Machine-learning estimates, not calculations

Task: estimate the estimated HSE06 result for the -1 state of As(O) diffusing via V(O) in monoclinic HfO2.
Answer: energy barrier for diffusion (excluding formation) 3.35 eV

Q: What does ML-estimated HSE06 give for Ag on Al's site next to C on Al's site in α-Al2O3 (remark: shallow levels aren't counted)?
A: The transition level above valence band (+3/+2) is 0.12 eV.

Task: estimate the ML-predicted HSE06 result for a complex of Ga at a site normally held by Zn and As on the Zn sublattice at nearest-neighbour separation in B4 ZnO (remark: shallow levels aren't counted).
Answer: (+4/+3) level measured from the valence band maximum 0.75 eV

Task: estimate the estimated HSE06 result for Ag replacing a Ga atom paired with Nb in place of one Ga atom in zinc-blende GaAs.
Answer: complex binding energy, Ag_Ga(-2) + Nb_Ga(0) → Ag_Ga–Nb_Ga(-2) 0.12 eV

Task: estimate the ML-predicted HSE06 result for substitutional N on the O sublattice next to a N atom at an interstitial site in quartz (SiO2) (P3221).
Answer: energy lowering upon pairing, N_O(0) + N_i(0) → N_O–N_i(0) 2.66 eV

Q: What does ML-estimated HSE06 give for a complex of the carbon vacancy and a silicon atom at an interstitial site in 4H-SiC?
A: The binding energy (positive if they attract) (v_C(0) + Si_i(+1) → v_C–Si_i(+1)) is 5.14 eV.

Q: What does ML-HSE06 give for a single F interstitial adjacent to one Ti atom in place of a host Hf atom in HfZrO4 (Pc) (an ordered alloy) (remark: shallow levels aren't counted)?
A: The transition level below conduction band (+1/0) is 4.84 eV.

Task: estimate the ML-predicted HSE06 result for K substituting for Zr adjacent to the Si_O substitutional defect in baddeleyite (ZrO2).
Answer: energy gain upon K_Zr(-3) + Si_O(+2) → K_Zr–Si_O(-1) 2.53 eV

Q: What does ML-estimated HSE06 give for Cl on the N sublattice adjacent to Cl substituting for N in wurtzite GaN (P63mc)?
A: The binding energy for all-neutral constituents is 0.19 eV.

Q: What does ML-HSE06 give for the Sc_C substitutional defect adjacent to one K atom in an interstitial position in C (Fd-3m) (remark: shallow levels aren't counted)?
A: The +1/0 charge-state transition energy above the VBM is 1.17 eV.

Task: estimate the ML-predicted r2SCAN result for gold migration by the interstitial mechanism in BeO (P63mc) (wurtzite, charge -1).
Answer: migration barrier 0.78 eV

Q: What does estimated HSE06 give for the S_N-V_O pair in Si2N2O (Cmc21)?
A: The Fermi-level-dependent binding energy at the valence band's top is -1.18 eV.

Q: What does ML-estimated HSE06 give for the Mg_Ge-K_i complex in alpha-quartz GeO2 (P3121)?
A: The fixed-charge binding energy for Mg_Ge(-1) + K_i(+1) → Mg_Ge–K_i(0) is 1.58 eV.

Task: estimate the estimated HSE06 result for calcium in place of one gallium atom next to tin in place of one gallium atom in β-Ga2O3.
Answer: binding energy for all-neutral constituents 3.84 eV

Q: What does ML-predicted HSE06 give for As on N's site next to Zn on B's site in BN (F-43m)?
A: The energy released by the reaction As_N(+2) + Zn_B(+1) → As_N–Zn_B(+3) is 2.64 eV.

Task: estimate the estimated HSE06 result for the P_In-Sr_In pair in bixbyite In2O3 (Ia-3).
Answer: binding energy (attraction positive) for P_In(+2) + Sr_In(0) → P_In–Sr_In(+2) 0.98 eV